Learned estimates of DFT results for possibly hypothetical materials (not calculations):

| Crystal | Symmetry | Method | Result |
|---|---|---|---|
| Ta2Zn2GaSn3 | P4/mmm | ML-r²SCAN | rms Fermi velocity 5.76 ×10⁵ m/s |
| Cr3Zn | Fm-3m | ML-r²SCAN | states at Fermi level 0.124 per eV per atom |
| CaIr2Bi2 | P4/nmm | ML-r²SCAN | interband ε2 (1.5 eV) 21.7 |
| Li2CuW2O8 | P-1 | ML-r²SCAN | vibrational free energy (200 K) 63.2 meV/atom |
| SrBe4V3N8 | P1 | ML-r²SCAN | hole density of states mass 6.5 m_e |
| Li2Ca2(CO3)3 | Amm2 | ML-r²SCAN | estimated gap slope with log volume -1.07 eV |
| Sr4FeGa3 | Pmm2 | ML-r²SCAN | permittivity at 633 nm (ε1) -0.9 |
| La3PtGa3 | C2/m | ML-r²SCAN | volume 25.8 Å³/atom |